Surrogate-model predictions

Formula & Symmetry & System & Method & Remark & Result \\
\hline
monoclinic HfO2 & P21/c & N_O-Fe_i complex & ML-HSE06 & - & charge-neutral pair binding energy 2.65 eV \\
4H-SiC & - & nearest-neighbour configuration of substitutional La on the Si site and substitutional O on the C site & ML-predicted HSE06 & shallow levels aren't counted & +2/+1 ionization level above the VBM 0.02 eV \\